Estimates from a network trained on simulations for real and hypothetical materials.

Calculations on TmIn7Cu35Te31 (P21/c) with ML-r²SCAN+rVV10 (remark: 4f levels left out) yield a predicted band-gap energy of 0.0 eV.